Estimated by a model fitted to DFT

Task: estimate the ML-predicted r2SCAN+rVV10 result for CuBS₂ (101) [I4̄2d] deposited on zinc silicon nitride (010) [Pna2₁].
Answer: ideal work of separation 1.19 J/m2

Q: What does ML-predicted r2SCAN+rVV10 give for the hafnium (0001)/Si-ended pentamolybdenum trisilicide (110) (W5Si3 type) interface (remark: this method has passed no lab check, and failed one on pairs that react)?
A: The ideal work of separation is 3.72 J/m2.

Task: estimate the ML-predicted r2SCAN+rVV10 result for lanthanum (100) [Fm3̄m] deposited on titanium trialuminide (112) [I4/mmm].
Answer: ideal work of separation 2.15 J/m2

Task: estimate the ML-predicted r2SCAN+rVV10 result for iridium oxide (110) [P4₂/mnm] deposited on molybdenum (110) [Im3̄m].
Answer: ideal work of separation 4.4 J/m2

Task: estimate the ML-predicted r2SCAN+rVV10 result for copper monotelluride (001) [Pmmn] deposited on TaIr₃ (111) [Pm3̄m].
Answer: ideal work of separation 1.63 J/m2

Task: estimate the ML-predicted r2SCAN+rVV10 result for tetrapalladium sulfide (110) [P4̄2₁c] deposited on zinc monoarsenide (010) [Pbca] (remark: this method failed a lab check: work of separation).
Answer: ideal work of separation 2.61 J/m2

Q: What does ML-predicted r2SCAN+rVV10 give for lithium bromide (100) [Fm3̄m] deposited on XeIF₇ (001) [I4/m]?
A: The ideal work of separation is 0.16 J/m2.

Q: What does ML-predicted r2SCAN+rVV10 give for Pnma Nb2C(100) on Fm-3m Cu(111)?
A: The ideal work of separation is 3.17 J/m2.

Q: What does ML-predicted r2SCAN+rVV10 give for dicobalt boride (211) [I4/mcm] deposited on bismuth (0001) [R3̄m]?
A: The ideal work of separation is 1.5 J/m2.

Task: estimate the ML-predicted r2SCAN+rVV10 result for molybdenum dioxide (100) [P4₂/mnm] deposited on titanium dioxide (110) [P4₂/mnm] (remark: this method failed a lab check: work of separation).
Answer: ideal work of separation 1.19 J/m2

Task: estimate the ML-predicted r2SCAN+rVV10 result for R-3c Ni3C(11-23) on Pm-3m HoTl(110).
Answer: ideal work of separation 3.33 J/m2

Q: What does ML-predicted r2SCAN+rVV10 give for the beryllium (0001)/Ru-ended ruthenium monosilicide (111) (caesium chloride type) interface (remark: this method has passed no lab check, and failed one on pairs that react)?
A: The ideal work of separation is 3.75 J/m2.

Q: What does ML-predicted r2SCAN+rVV10 give for P63/mmc Mo2GaC(10-12) on Pmn21 Cu2ZnSiS4(010) (remark: this method failed a lab check: work of separation)?
A: The ideal work of separation is 1.32 J/m2.

Q: What does ML-predicted r2SCAN+rVV10 give for Fm-3m SrF2(110) on P4/nmm NaMgAs(101)?
A: The ideal work of separation is 0.89 J/m2.

Task: estimate the ML-predicted r2SCAN+rVV10 result for Pmmn TaNi3(100) on Pna21 MgGeN2(100) (remark: this method failed a lab check: work of separation).
Answer: ideal work of separation 3.1 J/m2

Q: What does ML-predicted r2SCAN+rVV10 give for CoPt (101) [P4/mmm] deposited on barium tritelluride (101) [P4̄2₁m] (remark: this method failed a lab check: work of separation)?
A: The ideal work of separation is 1.68 J/m2.

Q: What does ML-predicted r2SCAN+rVV10 give for aluminum (111) [Fm3̄m] deposited on actinium dihydride (110) [Fm3̄m]?
A: The ideal work of separation is 1.13 J/m2.

Q: What does ML-predicted r2SCAN+rVV10 give for sodium (110) [Im3̄m] deposited on PtSn (101̄1) [P6₃/mmc]?
A: The ideal work of separation is 1.83 J/m2.

Task: estimate the ML-predicted r2SCAN+rVV10 result for copper scandium oxide (112̄2) [P6₃/mmc] deposited on aluminum phosphide (110) [F4̄3m].
Answer: ideal work of separation 1.66 J/m2

Q: What does ML-predicted r2SCAN+rVV10 give for ScAlN₂ (010) [Pmc2₁] [wurtzite (10-10)] deposited on RbSmSe₂ (101̄1) [R3̄m]?
A: The ideal work of separation is 0.93 J/m2.

Q: What does ML-predicted r2SCAN+rVV10 give for Pm-3m Ni3Si(111) on I41/a SrAu2O4(110) (remark: this method failed a lab check: work of separation)?
A: The ideal work of separation is 3.29 J/m2.

Task: estimate the ML-predicted r2SCAN+rVV10 result for Mg₄Nb₂O₉ (0001) [P3̄c1] deposited on lithium chloride (100) [Fm3̄m].
Answer: ideal work of separation 0.65 J/m2

Task: estimate the ML-predicted r2SCAN+rVV10 result for scandium monoselenide (100) [Fm3̄m] deposited on platinum silicide (011) [Pnma].
Answer: ideal work of separation 1.79 J/m2

Task: estimate the ML-predicted r2SCAN+rVV10 result for Pd₃Sn (111) [Pm3̄m] deposited on tin (101) [I4₁/amd].
Answer: ideal work of separation 2.14 J/m2